Rough figures, taken from calculations and perturbed at random

According to approximate HSE06, an O interstitial beside Al at a Ga site in crystalline InGaZnO4, with Ga and Zn ordered in rows has a binding energy (positive if they attract) (between neutral defects) of 0.68 eV.
According to approximate HSE06, the V_O defect with an extra H atom between lattice sites as its nearest neighbour in theta-Al2O3 has a binding energy (positive if they attract) (v_O(0) + H_i(-1) → v_O–H_i(-1)) of 0.54 eV.
According to approximate HSE06, the first-neighbour pair formed by substitutional Si on the Al site and a vacant Al site in rhombohedral LaAlO3 has a stabilization energy of the pair in Si_Al(+1) + v_Al(-3) → Si_Al–v_Al(-2) of 1 eV.
At the approximate HSE06 level, Au on the Si sublattice with Si at an interstitial site as its nearest neighbour in diamond cubic Si (Fd-3m) (remark: Au_Si–Si_i(0) has rearranged away from the named sites) shows a binding energy for all-neutral constituents of 2.93 eV.
According to approximate HSE06, one H atom in an interstitial position paired with N at a site normally held by P at nearest-neighbour distance in zinc-blende GaP (F-43m) has an association energy for N_P(0) + H_i(-1) → N_P–H_i(-1) of 0.25 eV.
According to approximate HSE06, Si at a Sb site beside substitutional Ga on the Sb sublattice in zinc-blende GaSb has a binding energy for E_F pinned at mid-gap of -0.46 eV.
According to approximate HSE06, Al occupying one Mg site and the Ti_Mg substitutional defect on neighbouring sites in rock-salt MgO has a binding energy (positive if they attract) (between neutral defects) of 0.56 eV.
According to approximate HSE06, N on the B sublattice and O substituting for N on neighbouring sites in h-BN (P63/mmc) has a binding energy (positive if they attract) (between neutral defects) of 3.85 eV.
At the approximate HSE06 level, Al on Hf's site next to In on Hf's site in monoclinic HfO2 (remark: the host may rearrange around Al_Hf–In_Hf(0)) shows a E_B (neutral) of 1.38 eV.
According to approximate HSE06, the first-neighbour pair formed by Ga occupying one Ge site and In at a site normally held by Ge in germanium has a fixed-charge binding energy for Ga_Ge(-1) + In_Ge(-1) + h⁺ → Ga_Ge–In_Ge(-1) of 0.15 eV.
At the approximate HSE06 level, a single H interstitial and Nb occupying one Ti site on neighbouring sites in rutile (TiO2) (remark: sensitive to the host's soft mode) shows a binding energy of the 0 complex of -0.1 eV.
According to approximate HSE06, Mg on C's site next to Sn on C's site in C (Fd-3m) has a binding energy (attraction positive) for Mg_C(+1) + Sn_C(0) → Mg_C–Sn_C(+1) of 5.07 eV.
According to approximate HSE06, the F_O-V_O complex in zircon-type ZrSiO4 (remark: the host may rearrange around F_O(-1)) has an energy lowering upon pairing, F_O(-1) + v_O(-1) → F_O–v_O(-2) of 0.73 eV.
According to approximate HSE06, the 1NN complex of one N atom in an interstitial position with the O-on-C substitution in 4H-SiC (remark: O_C–N_i(+1) can rearrange into a lower defect; O_C–N_i can rearrange into a lower defect; N_i can rearrange into a lower defect) has a pair binding energy for a Fermi level at mid-gap of 3.03 eV.
According to approximate HSE06, Zr at a Sc site beside Si in place of one Sc atom in bixbyite Sc2O3 has a binding energy at E_F = the host's own trapped hole's level of -0.23 eV.
At the approximate HSE06 level, the C-on-O substitution directly beside a single Ti atom replacing Ga in β-Ga2O3 (C2/m) (remark: the host may rearrange around C_O(+2)) shows a binding energy associated with C_O(+2) + Ti_Ga(+1) → C_O–Ti_Ga(+3) of -0.96 eV.
According to approximate HSE06, substitutional Hf on the Al sublattice paired with substitutional Hf on the Al sublattice in wurtzite AlN has a binding energy (positive if they attract) (Hf_Al(+1) + Hf_Al(+1) → Hf_Al–Hf_Al(+2)) of -0.79 eV.
According to approximate HSE06, Ga substituting for In in the first coordination shell of substitutional Ga on the In site in bixbyite In2O3 has a binding energy (positive if they attract) (Ga_In(0) + Ga_In(+1) → Ga_In–Ga_In(+1)) of -0.29 eV.
According to approximate HSE06, the Sn-on-Ga substitution paired with Te occupying one As site at nearest-neighbour distance in zinc-blende GaAs has a binding energy for E_F pinned at the valence band's top of -0.26 eV.
At the approximate HSE06 level, N on the O site next to a H atom at an interstitial site in quartz-type GeO2 shows a binding energy (positive if they attract) (N_O(-1) + H_i(+1) → N_O–H_i(0)) of 2.9 eV.
According to approximate HSE06, the Fe_Ga-Ge_Ga pair in wurtzite GaN (P63mc) has a binding energy at E_F = the conduction band's bottom of 0.73 eV.
At the approximate HSE06 level, the first-neighbour pair formed by a single Hf atom replacing Zr and one Y atom in place of a host Zr atom in monoclinic ZrO2 shows a complex binding energy for total charge -1 of -0.18 eV.
At the approximate HSE06 level, the Al_Si-O_N pair in Si2N2O (Cmc21) (remark: the host may rearrange around Al_Si–O_N(-2)) shows an energy released by the reaction Al_Si(-1) + O_N(-1) → Al_Si–O_N(-2) of -0.17 eV.
According to approximate HSE06, the nearest-neighbour configuration of F on the O sublattice and the Mg_Ti substitutional defect in tetragonal SrTiO3 (I4/mcm) (remark: sensitive to the host's soft mode; the perfect host can distort, which the reference lacks; the host may rearrange around Mg_Ti(0)) has a neutral-state association energy of 2.1 eV.